Estimates for ideal, clean interfaces

ML-estimated r2SCAN+rVV10 run on L10 MnPt(110) grown on cubic GaAs(110) (remark: this method failed a lab check: work of separation) finished: W_sep = 2 J m⁻²